All results below come from a machine-learned surrogate that estimates what the named method would give; none is a calculation or measurement. Some random noise has been added.

The surrogate r2SCAN functional places the bulk-to-interface segregation energy for Se occupying one Ge site sitting between the PdIn film and the Ge(001) surface (remark: an idealized interface) at -2.0 eV.
Applied to the TaPd3/Ge(111) heterointerface hosting one Co atom in an interstitial position (remark: an idealized interface), surrogate r2SCAN gives the segregation energy (energy change on moving the dopant from inside the semiconductor to its most stable interface site) as -2.7 eV.
The surrogate r2SCAN functional places the dopant segregation energy (best interface site relative to the semiconductor interior, negative if the interface is preferred) for Mo (bcc) on Ge(110) with Sn on the Ge sublattice at the interface (remark: an idealized interface) at -0.55 eV.
The table lists the surrogate r2SCAN segregation energy (best interface site versus semiconductor bulk, negative values favour pile-up) for the As-on-Si substitution at the amorphous Zr0.6Tm0.4O1.54N0.17/Si(001) interface (remark: an idealized interface; a learned potential made the glass) as about -1.3 eV.
We consider the Ge_Si substitutional defect at the interface that Si(001) forms with YIr (remark: an idealized interface), for which the surrogate r2SCAN segregation energy (best interface site versus semiconductor bulk, negative values favour pile-up) is -0.2 eV.
Surrogate r2SCAN | a single Co interstitial at the GdSi/SiGe(001) interface (remark: an idealized interface) | solute segregation energy (energy with the dopant at its preferred interface site less that with it in the semiconductor) | -3.9 eV
Our surrogate r2SCAN estimate of the segregation energy (negative when the best interface site is more stable than a site inside the semiconductor) for the Ge_Si substitutional defect at the amorphous Ta0.7La0.3O2.2/Si(001) interface (remark: an idealized interface; a learned potential made the glass) is 0.1 eV.
